Q: What does ML-r2SCAN give for trigonal LaCaInSn (P-3m1, #164)?
A: The bulk modulus is 43.8 GPa.

Task: estimate the ML-r2SCAN result for monoclinic V₂O₃(TeO₄)₂ (C2/c, #15).
Answer: electronic permittivity by r2SCAN 4.83